{"formula": "amorphous Ta0.88Mg0.08Si0.04O2.36", "xc": "ML-r2SCAN with HSE06's shift", "remark": "a learned potential made the glass; this method failed a lab check", "estimated Tauc gap [eV]": 4.7}
{"formula": "amorphous Al0.82Ta0.18O1.68", "xc": "ML-r2SCAN with HSE06's shift", "remark": "a learned potential made the glass; this method failed a lab check", "estimated Tauc gap [eV]": 5.1}
{"formula": "amorphous Zr0.32As0.12Te0.48Se0.08", "xc": "ML-r2SCAN with HSE06's shift", "remark": "a learned potential made the glass; this method failed a lab check", "estimated Tauc gap [eV]": 1.3}
{"formula": "amorphous In36Te22Se42", "xc": "ML-r2SCAN with HSE06's shift", "remark": "a learned potential made the glass; this method failed a lab check", "estimated Tauc gap [eV]": 1.1}
{"formula": "amorphous Si0.5Te0.21Se0.29", "xc": "ML-r2SCAN with HSE06's shift", "remark": "a learned potential made the glass; this method failed a lab check", "estimated Tauc gap [eV]": 1.6}
{"formula": "amorphous Ge0.08As0.17Se0.75", "xc": "ML-r2SCAN with HSE06's shift", "remark": "a learned potential made the glass; this method failed a lab check", "estimated Tauc gap [eV]": 1.6}
{"formula": "amorphous SiBOxNy (Si:B = 88:12, O:N = 50:50)", "xc": "ML-r2SCAN with HSE06's shift", "remark": "a learned potential made the glass; this method failed a lab check", "estimated Tauc gap [eV]": 5.0}
{"formula": "amorphous Ge40Al34S26", "xc": "ML-r2SCAN with HSE06's shift", "remark": "a learned potential made the glass; this method failed a lab check", "estimated Tauc gap [eV]": 1.4}